Machine-learning estimates, not calculations

- FeB-type TiSi(001) covered by CuAu(101): ML-estimated r2SCAN+rVV10 (remark: this method has passed no lab check, and failed one on pairs that react) interfacial work of separation 2.8 J m-2
- TbHg(100)/TiSi2(021) (Cmcm): ML-estimated r2SCAN+rVV10 interfacial work of separation 3 J m-2
- Pm-3m PrHg(110) on P63/mcm Ti5Si3(10-11): ML-estimated r2SCAN+rVV10 interfacial work of separation 2.3 J m-2
- YScO3(100)/SmSF(001): ML-estimated r2SCAN+rVV10 interfacial work of separation 1 J m-2
- I4/mmm TiGa3(001) on Im-3m Na(100): ML-estimated r2SCAN+rVV10 interfacial work of separation 1 J m-2
- δ-NbN(100)/BaAgP(10-10): ML-estimated r2SCAN+rVV10 (remark: this method failed a lab check: work of separation) interfacial work of separation 0.9 J m-2
- Sn(100) on MoB(112) (α-MoB structure): ML-estimated r2SCAN+rVV10 (remark: this method has passed no lab check, and failed one on pairs that react) interfacial work of separation 1.9 J m-2
- TiAl3(001)/Mo2B(211): ML-estimated r2SCAN+rVV10 interfacial work of separation 4.2 J m-2